Output of a DFT surrogate for known or invented materials.

Task: estimate the ML-DFT (r2SCAN) result for the a-SiO2/a-HfO2 interface with Lu–Y oxide interlayer (cation ratio 75:25) (remark: a learned potential made the glass; this method failed a lab check; the HfO2 is largely crystalline).
Answer: shift in threshold voltage -0.27 V

Q: What does ML-DFT (r2SCAN) give for the a-SiO2/a-HfO2 interface with Ac–Lu oxide interlayer (cation ratio 75:25) (remark: a learned potential made the glass; this method failed a lab check; the HfO2 is largely crystalline)?
A: The shift in threshold voltage is -0.51 V.

Task: estimate the ML-DFT (r2SCAN) result for the a-SiO2/a-HfO2 interface with Te–Eu oxide interlayer (cation ratio 75:25) (remark: a learned potential made the glass; this method failed a lab check; the HfO2 is largely crystalline).
Answer: shift in threshold voltage -0.75 V

Q: What does ML-DFT (r2SCAN) give for the a-SiO2/a-HfO2 interface with Ba–P oxide interlayer (cation ratio 50:50) (remark: a learned potential made the glass; this method failed a lab check; the HfO2 is largely crystalline)?
A: The shift in threshold voltage is -0.85 V.